{"compound": "Bi2Te2(N4Te4)", "space_group": "C2/m, #12", "method": "ML-r2SCAN+rVV10", "hole mass [m_e]": 0.51}
{"compound": "Sr3GaN3", "space_group": "P21/c", "method": "ML-r²SCAN", "hole mass [m_e]": 4.4}
{"compound": "TlOsH2Cl8", "space_group": "P-1, #2", "method": "ML-r2SCAN+rVV10", "hole mass [m_e]": 4.2}
{"compound": "C14H14F6N2O6S2", "space_group": "P-1, #2", "method": "ML-r2SCAN+rVV10", "hole mass [m_e]": 10.2}
{"compound": "Sb7As14O15F33", "space_group": "C2, #5", "method": "ML-r²SCAN", "hole mass [m_e]": 9.5}
{"compound": "Fe6BiH3O12", "space_group": "P1", "method": "ML-r²SCAN", "hole mass [m_e]": 5.1}
{"compound": "C10H13F3O6", "space_group": "P1", "method": "ML-r2SCAN+rVV10", "hole mass [m_e]": 12.7}
{"compound": "GdHSeS", "space_group": "P2_1, #4", "method": "ML-r2SCAN+rVV10", "hole mass [m_e]": 0.72}
{"compound": "Bi(TeO3)Cl", "space_group": "Pnma, #62", "method": "ML-r²SCAN", "hole mass [m_e]": 4.5}
{"compound": "Ca6GeO8", "space_group": "Fm-3m", "method": "ML-r2SCAN, averaged at 300 K, over all directions", "mean hole mass [mₑ]": 2.30}
{"compound": "LuAl7Zn2Si16SnO52", "space_group": "Cc", "method": "ML-r2SCAN+rVV10", "hole mass [m_e]": 15.3}
{"compound": "Sn6Hg2Pb3S28", "space_group": "P2_1/m, #11", "method": "ML-r2SCAN+rVV10", "hole mass [m_e]": 2.00}
{"compound": "LiCu2AsS4", "space_group": "Pmn2_1, #31", "method": "ML-r2SCAN, averaged at 300 K, over all directions", "mean hole mass [mₑ]": 1.00}
{"compound": "Sc2Te3", "space_group": "P-1, #2", "method": "ML-r2SCAN+rVV10", "hole mass [m_e]": 0.306}
{"compound": "CdTi2O4", "space_group": "Pnna, #52", "method": "ML-r2SCAN+U", "hole mass [m_e]": 4.7}
{"compound": "Sc2Al2Ga2Te9", "space_group": "Cmmm", "method": "ML-r2SCAN+rVV10", "hole mass [m_e]": 0.58}
{"compound": "Rb3Cu3P2", "space_group": "R-3m, #166", "method": "ML-r2SCAN+rVV10", "hole mass [m_e]": 1.37}
{"compound": "Y2Zr2O5S2", "space_group": "I4/mmm, #139", "method": "ML-r²SCAN", "hole mass [m_e]": 0.83}
{"compound": "C19H16ClNO2", "space_group": "P-1, #2", "method": "ML-r2SCAN+rVV10", "hole mass [m_e]": 10.4}
{"compound": "GdSb2H16C13O2F6", "space_group": "P1, #1", "method": "ML-r²SCAN", "hole mass [m_e]": 4.1}
{"compound": "K3MoO3(PO4)", "space_group": "C2/m, #12", "method": "ML-r²SCAN", "hole mass [m_e]": 19.0}
{"compound": "KCdSbCl6", "space_group": "P312, #149", "method": "ML-r2SCAN+rVV10", "hole mass [m_e]": 9.0}
{"compound": "YAu(BO3)2", "space_group": "C2/c, #15", "method": "ML-r²SCAN", "hole mass [m_e]": 3.04}
{"compound": "Rb2Li2ThS4", "space_group": "C2/m, #12", "method": "ML-r2SCAN+rVV10", "hole mass [m_e]": 1.93}
{"compound": "Sn3MnCl8", "space_group": "C222", "method": "ML-r2SCAN+U+rVV10", "hole mass [m_e]": 1.53}
{"compound": "AgPdF3", "space_group": "Pm-3m", "method": "ML-r²SCAN", "hole mass [m_e]": 1.82}
{"compound": "Bi2Se2S", "space_group": "R3m, #160", "method": "ML-r2SCAN+rVV10", "hole mass [m_e]": 0.62}
{"compound": "SrHf2O5", "space_group": "P2_1, #4", "method": "ML-r²SCAN", "hole mass [m_e]": 3.8}
{"compound": "BaCuO2", "space_group": "Cmmm", "method": "ML-r²SCAN", "hole mass [m_e]": 0.92}
{"compound": "Tl2FeF5", "space_group": "P4/mmm, #123", "method": "ML-r2SCAN+U+rVV10", "hole mass [m_e]": 1.40}
{"compound": "BaPdSc2O6", "space_group": "I4/mmm, #139", "method": "ML-r²SCAN", "hole mass [m_e]": 2.44}
{"compound": "TbAgS2", "space_group": "P4_12_12, #92", "method": "ML-r²SCAN", "hole mass [m_e]": 1.02}